Machine-learning estimates, not calculations

Ge on Ga's site next to a vacancy of Zn in crystalline InGaZnO4, with Ga and Zn ordered in rows was studied in surrogate HSE06, where its charge-neutral pair binding energy equals 2.33 eV.